A fitted model's guesses for real and hypothetical materials (not first-principles results).

Calculations on an AgGaS₂(001) slab [P4₂/mbc] with ML-r²SCAN yield a valence band maximum below the vacuum level of 5.44 eV.
Calculations on an Ac₅GdO₈(011̄3) slab [P3m1] with ML-r²SCAN yield a valence band maximum below the vacuum level of 2.57 eV.
With ML-r²SCAN, we obtain for a CsF₁₄H₄NSi(111̄) slab [P1] a valence band maximum below the vacuum level of 9.56 eV.
Calculations on an AlCaLiMg₂N₄Sr(221̄) slab [P2/m] with ML-r²SCAN yield a valence band maximum below the vacuum level of 3.02 eV.
With ML-r²SCAN, we obtain for a Ca₅Ge₈O₂₁(211) slab [I4̄3d] a valence band maximum below the vacuum level of 6.02 eV.
Calculations on a BeMg₃S₄(110) slab [I4̄2m] with ML-r2SCAN+rVV10 yield a valence band maximum below the vacuum level of 6.68 eV.
Calculations on a CaH₆MgNa₂(101̄) slab [C2] with ML-r2SCAN+rVV10 yield a valence band maximum below the vacuum level of 4.98 eV.
With ML-r2SCAN+rVV10, we obtain for a Ba₂Ge₃Hf₂O₁₂(001) slab [P2₁2₁2₁] a valence band maximum below the vacuum level of 5.99 eV.
With ML-r²SCAN, we obtain for a HfInS₁₄Sn₆Y₃(001) slab [Pm] a valence band maximum below the vacuum level of 5.53 eV.
Calculations on the (120) surface of BrCl7F40 [I4] with ML-r²SCAN yield a valence band maximum below the vacuum level of 9.16 eV.
With ML-r2SCAN+rVV10, we obtain for a Mg₃SSeTe(112̄0) slab [P3m1] a valence band maximum below the vacuum level of 5.71 eV.
With ML-r²SCAN, we obtain for the (010) surface of Be2Si2SbAs3 [Pc] a valence band maximum below the vacuum level of 5.11 eV.
With ML-r²SCAN, we obtain for a Bi₂In₄O₉(041) slab [Pbam] a valence band maximum below the vacuum level of 5.79 eV.
Calculations on a CuLa₂S₇SiTi(100) slab [F4̄3m] with ML-r2SCAN+rVV10 yield a valence band maximum below the vacuum level of 4.56 eV.
With ML-r²SCAN, we obtain for the (001) surface of Cu3ZrO4 [C2/c] a valence band maximum below the vacuum level of 5.24 eV.
Calculations on the (010) surface of HgZn2Te3 [Cc] with ML-r²SCAN yield a valence band maximum below the vacuum level of 5.33 eV.
Calculations on the (021) surface of MgZn7Ge4Pb4N16 [Cc] with ML-r²SCAN yield a valence band maximum below the vacuum level of 5.20 eV.
Calculations on an InPTeZn(112̄0) slab [R3m] with ML-r²SCAN yield a valence band maximum below the vacuum level of 5.39 eV.
With ML-r²SCAN, we obtain for the (100) surface of K2LiSbO4 [P4/mmm] a valence band maximum below the vacuum level of 3.94 eV.
With ML-r2SCAN+rVV10, we obtain for an O₈STe₃(001) slab [P1̄] a valence band maximum below the vacuum level of 6.74 eV.
With ML-r²SCAN, we obtain for an AgKS(100) slab [Ccc2] a valence band maximum below the vacuum level of 4.02 eV.
With ML-r2SCAN+U, we obtain for a Be₃Bi₄O₁₄V₂(11̄0) slab [P1̄] a valence band maximum below the vacuum level of 6.27 eV.
With ML-r2SCAN+D4, we obtain for a Bi₃La₂O₁₂Sc₃(010) slab [Pc] a valence band maximum below the vacuum level of 5.45 eV.
Calculations on the (11-2) surface of Pb2TaMoO6 [P21/c] with ML-r²SCAN yield a valence band maximum below the vacuum level of 4.32 eV.
With ML-r²SCAN, we obtain for a CoLiNiO₄(010) slab [Imma] a valence band maximum below the vacuum level of 5.85 eV.
With ML-r2SCAN+D4, we obtain for an IN₂Nd₃Se(100) slab [Pnma] (remark: 4f levels left out) a valence band maximum below the vacuum level of 4.87 eV.
Calculations on the (21-34) surface of Ca3SO6 [R-3] with ML-r2SCAN+rVV10 yield a valence band maximum below the vacuum level of 4.52 eV.
Calculations on the (100) surface of MgGa2SnN4 [I-4] with ML-r²SCAN yield a valence band maximum below the vacuum level of 5.04 eV.
Calculations on an InO₂Rb(110) slab [I4/mcm] with ML-r2SCAN+rVV10 yield a valence band maximum below the vacuum level of 3.43 eV.
Calculations on an AlO₆Tl₃(010) slab [P1̄] with ML-r²SCAN yield a valence band maximum below the vacuum level of 6.53 eV.
With ML-r²SCAN, we obtain for a BNdO₃(211) slab [Pnma] (remark: 4f levels left out) a valence band maximum below the vacuum level of 5.93 eV.
With ML-r²SCAN, we obtain for a Li₅O₆Re(101̄) slab [C2/m] a valence band maximum below the vacuum level of 5.86 eV.